According to ML-r2SCAN, Mn$_{2}$AgTe$_{2}$S$_{2}$ (C2/m) has a ΔE$_{f}$ of -0.51 eV atom⁻¹.

According to an ML model of a learned potential, amorphous Ga$_{38}$Se$_{35}$Ge$_{27}$ has a ρ of 4.72 g cm⁻³.

According to ML-r2SCAN, amorphous W$_{50}$Si$_{29}$Ti$_{12}$Zr$_{9}$ (remark: a learned potential made the glass; the modulus is about 15% above a fully relaxed glass's) has a tensile modulus of 199 GPa.

At the ML-r2SCAN level, a neutral vacancy on the O sublattice in RbLa$_{3}$Hf$_{4}$Sb$_{2}$Te$_{2}$O$_{24}$ (P-3) (O-rich) shows a defect formation enthalpy ΔH$_{f}$ of 2.65 eV.

At the ML model of a learned potential level, amorphous S$_{69}$Sb$_{14}$As$_{13}$Si$_{4}$ shows a ρ of 3.02 g cm⁻³.

According to an ML model of a dielectric-dependent hybrid + SOC, Ba$_{x}$Pb$_{1-x}$ZrO$_{3}$ (x = 0.5)/Ba$_{x}$Pb$_{1-x}$TiO$_{3}$ (x = 0.5) on a (001) SrHfO$_{3}$ substrate (remark: this method failed a lab check) has a valence band offset (first layer relative to the second layer) of -0.14 eV.

According to ML-r²SCAN+rVV10, the (010) surface plane of Ac$_{4}$Cd$_{3}$Hg$_{3}$S$_{12}$ (Pmn2$_{1}$) has a γ$_{surf}$ of 0.59 J m⁻².

At the ML-r²SCAN+rVV10 level, amorphous Hf64Ti36 oxynitride with 50% N (remark: a learned potential made the glass) shows a ρ of 8.15 g cm⁻³.

According to ML-r2SCAN, Ag$_{2}$MgSiS$_{4}$ (I-42m) (remark: without LO-TO splitting) has a highest Γ-point phonon frequency of 497 cm-1.

At the ML-r2SCAN level, Ca$_{3}$Fe$_{6}$AgPt$_{9}$Rh$_{17}$ (R3m) shows a ħω_p of 3.02 eV.

At the ML-HSE06 level, KSrGaTeO$_{6}$ (P-1) shows a predicted bandgap of 2.65 eV.

At the ML-HSE06 level, Cs$_{2}$NbBr$_{6}$ (Fm-3m) shows a predicted bandgap of 1.37 eV.

According to ML-PBEsol, Zr$_{3}$Pb$_{7}$C$_{3}$ (P-6m2) has a compression modulus of 62 GPa.

According to ML-r²SCAN+rVV10, amorphous Ge$_{54}$Te$_{41}$Ga$_{5}$ (remark: a learned potential made the glass) has a per-atom formation energy of 0.06 eV atom⁻¹.

According to ML-r²SCAN, quasi-harmonic to first order, Ru$_{2}$WSi (I-4m2) has a direction-averaged linear expansion coefficient α$_{L}$(300 K) computed with the r2SCAN functional of 6.4 ppm/K.

According to ML-r²SCAN+rVV10, Tb$_{6}$Br$_{7}$ (C2/m) has a ħω_p of 1.38 eV.

At the ML-r2SCAN level, the a-SiO$_{2}$/a-HfO$_{2}$ interface with Al–Zr oxide interlayer (cation ratio 50:50, total cation dose 3.6×10¹⁴ cm⁻²) (remark: a learned potential made the glass; this method failed a lab check; the HfO2 is largely crystalline) shows a V$_{th}$ shift of 0.038 V.

At the ML-r2SCAN level, a dilute P solute in Al (Fm-3m) shows a solution energy E$_{sol}$ (elemental solute reference) of 0.69 eV.

According to ML-r²SCAN with HSE06 band edges, silicon(110) covered by Ta$_{3}$Au, with Sb segregation (remark: this method failed a lab check) has a Schottky barrier to the conduction band of 0.31 eV.

At the ML-r2SCAN level, Ca$_{3}$InO$_{4}$ (P31m) shows a compression modulus of 93 GPa.

According to ML-r2SCAN, Na3In(PO4)2 (C2/m) (remark: without LO-TO splitting) has a highest Γ-point phonon frequency of 1160 cm-1.

At the ML-r²SCAN with HSE06 band edges level, Bi on Se's site in Cu3AuSe2 (I4132) (in the growth that favours it most) (remark: further charges may be stable) shows a ΔH$_{f}$ (E$_{F}$ = E$_{VBM}$ + E$_{g}$/2) of 1.39 eV.

At the ML model of a dielectric-dependent hybrid + SOC level, silver tantalate/Ba$_{x}$Sr$_{1-x}$HfO$_{3}$ (x = 0.5) on a (001) SrZrO$_{3}$ substrate (remark: this method failed a lab check) shows a valence band offset (first layer relative to the second layer) of 0.97 eV.

According to an ML model of a dielectric-dependent hybrid + SOC, strontium stannate/calcium stannate on a (001) SrZrO$_{3}$ substrate (remark: this method failed a lab check) has a conduction band offset (second layer relative to the first layer) of 0.20 eV.